# Surrogate-model predictions for real and hypothetical materials

compound & space group & theory & hole eff. mass [m_e] \\
\hline
CaLu$_3$O(VO$_4$)$_3$ & P$\bar{3}$1m & ML-r²SCAN & 3.9 \\